Estimates, from a fitted model

Columns: ML-estimated elastic stiffness constant C12 [GPa]; ML-estimated melting point [kelvin]; ML-estimated Young's modulus [GPa]; ML-estimated formation enthalpy [eV/atom]; ML-estimated hardness H [gigapascals]
Co0.99Au0.01, 160 1724 205 0.00 1.49
Hg0.03Cd0.97Br, 19 709 24.8 -0.8 0.456
ErRbF4, 26 1256 57 -4.0 1.59
ZrW2S8, 24 1145 37.4 -0.76 2.39
Zr0.96Ti0.04C0.91, 100 3508 394 -1.1 26.1
Zn0.74Fe0.18Mg0.0736Cu0.0064Al1.99O4, 170 2008 264 -3.1 13.7
La0.95Nd0.05, 21 1160 36.9 -0.03 0.475
Mo5P0.03Si0.97B2, 170 2508 385 -0.42 18.0
HfI, 29 1591 54 -0.8 2.02
LiBr0.15Cl0.85 [Fm-3m, no. 225], 22 844 48.6 -2.1 0.353
B0.05C0.95O0.95, 4.9 237 9.6 -0.48 1.84
GaAg2, 72 790 86 -0.05 2.31
Al3Sb4As, 35 956 69 -0.23 3.60
ZnCe2Se4 [Fd-3m], 38 1715 63 -1.8 2.46
Rh3Si, 190 1742 255 -0.55 7.0
Nb0.4Mo0.6, 150 2518 246 -0.12 4.09
InAsO4, 70 1523 116 -1.7 6.2
PrK2, 5.5 575 6.4 0.10 0.289
Mo0.81Se0.19, 150 1896 193 -0.11 5.9
Mo3Sb4.21Te2.79, 62 1462 138 -0.20 4.22
Ti0.49V0.51, 100 1701 80 -0.02 3.07
YKO2, 56 2234 139 -3.1 4.02
Mn2.43Fe0.47Ca0.12Ga1.98Si2.91Ge0.09O12, 110 1581 198 -2.6 11.4
YbB2Ru2C, 150 2019 217 -0.48 10.9